However they are worded, all statements below give machine-learned estimates of the named method's results, not calculations or measurements. Some random noise has been added.

Next is a film of NiAl(110) on Ni2Si(210) (Co2Si structure) with H impurities at 9.7e14 cm⁻² at the interface (remark: this method has passed no lab check, and failed one on pairs that react), where ML-estimated r2SCAN+rVV10 puts the relaxed separation work (lower of the values for leaving the impurity on the film or on the substrate) at 2.1 J/m2.
Next is the CoAl(110)/TaN(11-20) (ε-TaN structure) interface with 6.4 atoms/nm² of Mn (remark: this method has passed no lab check, and failed one on pairs that react), where ML-estimated r2SCAN+rVV10 puts the work of separation at 2.9 J/m2.
As for an interface holding 7.4 atoms/nm² of C between RuAl(110) and LaAlO3(10-14) (rhombohedral perovskite structure) (remark: this method failed a lab check: a work of adhesion's change between two substrates), the relaxed work of adhesion with ML-estimated r2SCAN+rVV10 comes out at 1.6 J/m2.
Estimated relaxed work of adhesion for Au(111) on HfN(110) (rock salt structure) with a sheet density of 7.6e14 Cl atoms per cm² between them (remark: not checked against measurements) (ML-estimated r2SCAN): 0.0 J/m2.
In ML-estimated r2SCAN+rVV10, the relaxed work of separation (impurity left on the energetically preferred surface) associated with the Co(0001)/Y2SiO5(-111) (X2 oxyorthosilicate structure) junction incorporating 5.3e14 atoms/cm² of S (remark: this method failed a lab check: a work of adhesion's change between two substrates) is 0.7 J/m2.
According to ML-estimated r2SCAN+rVV10, the relaxed work of separation (cost per unit area of detaching the film, with the impurity on the more favourable face) for the Sn(100)/OsB2(210) (ruthenium diboride structure) interface after the addition of 1.7 N atoms per square nanometre (remark: this method has passed no lab check, and failed one on pairs that react) equals 1.7 J/m2.
Estimated relaxed adhesion energy (work per area to split the interface, minimized over which surface keeps the impurity) for NiAl(110) in contact with ZrC(001) (rock salt structure) across an interface containing 0.46 ML of Cl (remark: not checked against measurements) (ML-estimated r2SCAN): 0.4 J/m2.
Next is a film of Bi(0001) on RuB2(110) (ruthenium diboride structure) with an amount of Cr equivalent to 1.86 ML at the interface (remark: not checked against measurements), where ML-estimated r2SCAN puts the relaxed separation work at about 2.05 J/m2.
As for the Al(111)/HfO2(101) (tetragonal zirconia structure) boundary decorated with an amount of Ti equivalent to 0.43 ML (remark: this method failed a lab check: a work of adhesion's change between two substrates), the work of separation with ML-estimated r2SCAN+rVV10 comes out at 2.1 J/m2.
Applied to the Be(0001)/YB2(10-11) (aluminium diboride structure) junction incorporating 13.9 atoms of S per square nanometre (remark: this method has passed no lab check, and failed one on pairs that react), ML-estimated r2SCAN+rVV10 gives the relaxed work of separation (impurity left on the energetically preferred surface) as about 2.64 J/m2.
At the ML-estimated r2SCAN+rVV10 level, the work of separation (relaxed separated slabs minus the joined interface, per unit area, with the impurity on its preferred side) for an interface holding O at 10.4 atoms per nm² between Ag(111) and TaN(001) (rock salt structure) (remark: this method has passed no lab check, and failed one on pairs that react) is 1.6 J/m2.
Entry for Ag(001) on Ti-terminated Ti2SC(0001) (211 MAX structure) with 1.3e15 Si atoms per square centimetre between them (remark: not checked against measurements): ML-estimated r2SCAN relaxed separation work (lower of the values for leaving the impurity on the film or on the substrate) = 1.73 J/m2.
In ML-estimated r2SCAN+rVV10, the interfacial work of separation (both surfaces relaxed, impurity retained by the one that binds it more strongly) associated with the La(111)/Hf-terminated HfB2(0001) (aluminium diboride structure) boundary decorated with Si at 9.2 atoms per nm² (remark: this method has passed no lab check, and failed one on pairs that react) is 3.4 J/m2.
